Provenance: each value below was estimated by a machine-learned model emulating the named method, and none was calculated or measured. Some random noise has been added.

For the interface segregation energy (referenced to the dopant inside the semiconductor, negative if the best interface site attracts it) of Be at a site normally held by Si where Ru2Si meets SiGe(110) (remark: an idealized interface), ML-estimated r2SCAN yields -1.2 eV.
Next is the TiAl/Si(110) interface with interstitial Na (remark: an idealized interface), where ML-estimated r2SCAN puts the best-site segregation energy at about -2.36 eV.
What does ML-estimated r2SCAN give for the energy of segregation (dopant at the optimal interface site minus dopant in the semiconductor) of a substitutional Zn atom at the boundary between SiGe(110) and a film of Ba (remark: an idealized interface)? about -1.3 eV.
Q: What is the ML-estimated r2SCAN energy of segregation (dopant at the optimal interface site minus dopant in the semiconductor) for interstitial Zr where V3Sn meets Si(110) (remark: an idealized interface)? A: -2.9 eV.
System: the a-TaYO4/Si(001) interface with an extra Pt atom between lattice sites (remark: an idealized interface; a learned potential made the glass); functional: ML-estimated r2SCAN; segregation energy (energy change on moving the dopant from inside the semiconductor to its most stable interface site): -0.9 eV.
The value we adopt for the ML-estimated r2SCAN segregation energy (energy change on moving the dopant from inside the semiconductor to its most stable interface site) of substitutional C at the plane of contact between EuSi2 and Ge(110) (remark: an idealized interface) is -2.3 eV.
Note that the ML-estimated r2SCAN dopant segregation energy for an interface between a-Ta0.6Si0.4O2.3 and Si(001) containing the Mo interstitial (remark: an idealized interface; a learned potential made the glass) is 0.36 eV.
The segregation energy (best interface site versus semiconductor bulk, negative values favour pile-up) that ML-estimated r2SCAN assigns to a single Hf interstitial at the interface of Ge(110) with an overlayer of TaGe2 (remark: an idealized interface) is -3.5 eV.
Property: interfacial dopant segregation energy; system: the a-SiO1.22N0.52/Si(001) heterointerface hosting an interstitial Pd atom (remark: an idealized interface; a learned potential made the glass); ML-estimated r2SCAN value: 0.2 eV.
For reference, the ML-estimated r2SCAN segregation energy per dopant atom for one Mn atom in an interstitial position at the plane of contact between IrSn (relaxed from COD 1522618) and Ge(001) (remark: an idealized interface) is about -2.56 eV.
